crystal & space group & theory & daylight through a 10 nm film [%] \\
\hline
Cu6GaSi & P4/mmm & ML-r2SCAN meta-GGA & 39.5 \\